Machine-learning estimates, not calculations

Interstitial Cr next to interstitial Li in monoclinic HfO2 (P21/c) was studied in surrogate HSE06, where its binding energy (positive if they attract) (Cr_i(-1) + Li_i(0) → Cr_i–Li_i(-1)) equals 0.75 eV.
Hf on Si's site next to S on O's site in α-quartz SiO2 (P3221) was studied in estimated HSE06, where its binding energy (positive if they attract) (Fermi level at the conduction band's bottom) equals 1.11 eV.
Within ML-HSE06, the (Ag(Ga) + Cd(Ga)) complex in hexagonal GaN (remark: shallow levels aren't counted) is found to have a transition level above valence band (-2/-3) of 2.27 eV.
Within ML-predicted HSE06, the (N(O) + N(O)) complex in antiferrodistortive TiSrO3 (remark: shallow levels aren't counted) is found to have a transition level above valence band (+2/-2) of 2.02 eV.
Sb on Si's site next to interstitial Fe in 4H-SiC (P63mc) was studied in surrogate HSE06 (remark: shallow levels aren't counted), where its transition level above valence band (+1/0) equals 3.13 eV.
Within ML-estimated r2SCAN, vacancy-assisted diffusion of substitutional La on Cd sites in zinc-blende CdTe (F-43m) (charge state -1) is found to have a migration barrier of 1.43 eV.
Within ML-estimated HSE06, C on Hf's site next to Ge on Si's site in HfSiO4 (I41/amd) is found to have a binding energy (positive if they attract) (C_Hf(-4) + Ge_Si(-2) → C_Hf–Ge_Si(-6)) of -0.54 eV.
Within surrogate HSE06, the (Zn(Ga) + K(i)) complex in beta-Ga2O3 (remark: shallow levels aren't counted) is found to have a transition level above valence band (+1/0) of 0.58 eV.